At the ML-r2SCAN level, trigonal RbYSiO4 [P31c] shows a hole effective mass along [001] of 3.9 m_e.
According to ML-r²SCAN+rVV10 shifted to the HSE06 gap, C8H12BClLi4Se2Zn [P-1] has an ideal solar cell efficiency η (thickness L = 0.5 μm, direct absorption) of 0.0 %.